Calculated results with some random noise added

Compound & Space group & System & Method & Remark & Result \\
\hline
ordered Hf0.5Zr0.5O2 & Pc, #7 & diffusion of interstitial bromine, ordered ferroelectric, charge state -1 & approximate r2SCAN & In r2SCAN a form with the displaced host atom further from the guest, or the host further rearranged, lies up to 0.6 eV below the lowest compact form & migration energy (Em) parallel to [1 0 0] 1.56 eV \\
monoclinic HfO2 & - & nitrogen interstitial adjacent to a silicon dopant on a hafnium site & approximate HSE06 & N_i can rearrange into a lower defect & binding energy of the complex (energy released on pairing) for Fermi level at the host's own trapped hole's level 2.52 eV \\
In1 P1 & - & diffusion of interstitial antimony, charge state +3 & approximate r2SCAN & - & migration barrier for 3D percolation 0.77 eV \\
4H-SiC & - & fluorine interstitial adjacent to a chlorine dopant on a carbon site & approximate HSE06 & - & binding energy of the complex (energy released on pairing) for Cl_C^{0} + F_i^{-} -> (Cl_C–F_i)^{-} 0.67 eV \\
monoclinic ZrO2 & - & oxygen divacancy & approximate HSE06 & - & acceptor ionization energy (0/−) 4.79 eV \\
cubic BAs & F-43m, #216 & hydrogen interstitial adjacent to the hydrogen interstitial & approximate HSE06 & - & binding energy of the complex (energy released on pairing) for neutral pair from neutral constituents 2.06 eV \\
Si & - & diffusion of interstitial indium, charge state +1 & approximate r2SCAN & - & migration barrier for 3D percolation 1.08 eV \\
Mg1 O1 & - & diffusion of interstitial aluminum, charge state +3 & approximate r2SCAN & - & migration barrier for 3D percolation 1.46 eV \\
rutile GeO2 & - & silicon dopant on a germanium site adjacent to a gallium dopant on a germanium site & approximate HSE06 & - & charge-state transition level (0/−) under the CBM 3.26 eV \\
diamond (C) & - & substitutional oxygen impurity adjacent to a substitutional aluminum impurity & approximate HSE06 & - & binding energy of the complex (energy released on pairing) for Al_C^{-} + O_C^{0} -> (Al_C–O_C)^{-} 3.87 eV \\
rutile SnO2 & - & oxygen divacancy & approximate HSE06 & at or just beyond a band edge in HSE06 & charge-state transition level (2+/+) referenced to the VBM 2.77 eV \\
N1 Zr1 & Fm-3m, #225 & diffusion of nitrogen-site phosphorus via nitrogen vacancies, rock-salt & approximate r2SCAN & - & migration barrier for 3D percolation 3.89 eV \\
alpha-Al2O3 & R-3c, #167 & copper interstitial adjacent to a calcium dopant on an aluminum site & approximate HSE06 & Ca_Al–Cu_i(+3) may not be converged & charge-state transition level (3+/2+) referenced to the VBM 0.22 eV \\
Ga1 N1 & - & tin dopant on a gallium site adjacent to an aluminum dopant on a gallium site & approximate HSE06 & - & binding energy of the complex (energy released on pairing) for Al_Ga^{0} + Sn_Ga^{+} -> (Al_Ga–Sn_Ga)^{+} -0.08 eV \\
O1 Zn1 & - & tin dopant on a zinc site adjacent to a magnesium dopant on a zinc site & approximate HSE06 & at or just beyond a band edge in HSE06 & charge-state transition level (+/0) referenced to the VBM 2.54 eV \\
ZrSiO4 & I41/amd & Br migration by the interstitial mechanism, zircon-type, charge -1 & approximate r2SCAN & In r2SCAN a form with the displaced host atom further from the guest, or the host further rearranged, lies up to 1.1 eV below the lowest compact form & migration energy (Em) parallel to [0 0 1] 0.04 eV \\
Ga1 P1 & - & zinc dopant on a gallium site adjacent to a silicon dopant on a gallium site & approximate HSE06 & - & binding energy of the complex (energy released on pairing) for neutral pair from neutral constituents 2.69 eV \\
zircon-type HfSiO4 & - & aluminum dopant on a silicon site adjacent to an aluminum dopant on a silicon site & approximate HSE06 & - & binding energy of the complex (energy released on pairing) for Al_Si^{0} + Al_Si^{0} -> (Al_Si–Al_Si)^{0} 0.62 eV \\
La2 O3 & P-3m1, #164 & diffusion of interstitial hafnium, hexagonal, charge state +2, unpaired electrons: 2 & approximate r2SCAN & The lowest form's or the saddle's largest moves, in the smaller cell and then in HSE06, add up to over 0.8 Å, so HSE06's value is less sure & migration energy barrier Em parallel to the (0 0 1) plane 2.08 eV \\
Ga1 In1 O4 Zn1 & P2/m, #10 & zinc-on-gallium antisite adjacent to a lithium dopant on a zinc site, ordered alloy phase & approximate HSE06 & - & charge-state transition level (−/2−) referenced to the VBM 1.36 eV \\
bixbyite In2O3 & Ia-3, #206 & zinc dopant on an indium site adjacent to an aluminum dopant on an indium site & approximate HSE06 & - & binding energy of the complex (energy released on pairing) for Al_In^{0} + Zn_In^{0} -> (Al_In–Zn_In)^{0} 0.58 eV \\
quartz (SiO2) & P3_221, #154 & carbon dopant on an oxygen site adjacent to an arsenic dopant on a silicon site & approximate HSE06 & As_Si–C_O(-3) has rearranged away from the named sites; the host may rearrange around As_Si–C_O(-3); As_Si–C_O(-3) may not be converged; As_Si–C_O can rearrange into a lower defect & binding energy of the complex (energy released on pairing) for n-type limit, EF = Ec -0.49 eV \\
N4 Si3 & P6_3/m, #176 & diffusion of interstitial manganese, β-phase, charge state +2, unpaired electrons: 5 & approximate r2SCAN & - & migration energy (Em) parallel to [0 0 1] 0.23 eV \\
h-BN & P6_3/mmc, #194 & vacant boron site adjacent to an oxygen dopant on a nitrogen site & approximate HSE06 & v_B can rearrange into a lower defect & binding energy of the complex (energy released on pairing) for neutral pair from neutral constituents 7.01 eV \\